ML estimates for materials that may not exist:

[ML-r2SCAN] Ca9LaSi3Pd2 (P4mm): rigidity modulus = 23.7 GPa
[ML-r2SCAN] BaAlC (P4/nmm): electron-phonon resistivity at 300 K = 40.9 μΩ cm
[an ML model of a dielectric-dependent hybrid + SOC] interface of Sr0.5Ca0.5TiO3 with Sr0.5Ca0.5ZrO3 grown on Y0.5Bi0.5ScO3(001) (remark: this method failed a lab check): CBO (Sr0.5Ca0.5ZrO3 relative to Sr0.5Ca0.5TiO3) = 1.70 eV
[ML-r2SCAN] TaCo2Si6Pd2W(10-1) surface (C2/m): E_surf = 1.84 J/m2